Estimated by a model fitted to DFT

We ran surrogate r2SCAN+rVV10 on the interface between Pd (111) and Ta-ended 211 MAX-structured Ta2AlC (0001) (remark: this method has passed no lab check, and failed one on pairs that react) and found that its work of separation is 5.45 J/m². When hexagonal BaAg5 (10-10)/orthorhombic Ga (111) is calculated with surrogate r2SCAN+rVV10, the work of separation is 1.66 J/m². We ran surrogate r2SCAN+rVV10 on trigonal MgCl2 (0001)/cubic GeTe (111) and found that its work of separation is 0.16 J/m². When cubic Ta3Al2C (100)/cubic C (100) is calculated with surrogate r2SCAN+rVV10 (remark: this method failed a lab check: work of separation), the work of separation is 3.88 J/m². We ran surrogate r2SCAN+rVV10 on orthorhombic Hf3AlN (001)/hexagonal MnSb (10-10) and found that its work of separation is 2.47 J/m². When Fm-3m LaBi(100) on Fm-3m PtSn2(110) is calculated with surrogate r2SCAN+rVV10, the work of separation is 1.14 J/m². When TiSi2 (001) (Fddd)/orthorhombic YGe3 (010) is calculated with surrogate r2SCAN+rVV10, the work of separation is 2.43 J/m². We ran surrogate r2SCAN+rVV10 on the interface between Pt (111) and rock salt-structured VC (110) (remark: this method has passed no lab check, and failed one on pairs that react) and found that its work of separation is 4.73 J/m². We ran surrogate r2SCAN+rVV10 on P3121 AlPO4(0001) on R-3 ZnPdF6(0001) and found that its work of separation is 1.76 J/m². We ran surrogate r2SCAN+rVV10 on cubic HoTl (100)/orthorhombic Sr3SiO (010) (remark: this method failed a lab check: work of separation) and found that its work of separation is 1.75 J/m². We ran surrogate r2SCAN+rVV10 on P6222 NbGe2(10-10) on Fm-3m Al(110) and found that its work of separation is 3.13 J/m². We ran surrogate r2SCAN+rVV10 on trigonal Li2ZrF6 (10-10)/rhombohedral RbLuSe2 (10-14) and found that its work of separation is 0.25 J/m². We ran surrogate r2SCAN+rVV10 on the interface between Sb (0001) and B-type pentoxide-structured Ta2O5 (110) (remark: this method failed a lab check: a work of adhesion's change between two substrates) and found that its work of separation is 0.38 J/m². We ran surrogate r2SCAN+rVV10 on tetragonal Nb3Si (100)/orthorhombic Co2Si (001) and found that its work of separation is 4.2 J/m². When cubic Cr (100)/cubic Cs2TeBr6 (100) is calculated with surrogate r2SCAN+rVV10 (remark: this method failed a lab check: work of separation), the work of separation is 0.36 J/m². When Pm-3m CoGa(110) on P6/mmm ThIr5(11-21) is calculated with surrogate r2SCAN+rVV10, the work of separation is 3.8 J/m².